| Crystal | Symmetry | Method | Predicted band gap [eV] |
|---|---|---|---|
| MgCd16Zn7Se16S8 | Pm | ML-HSEsol | 1.91 |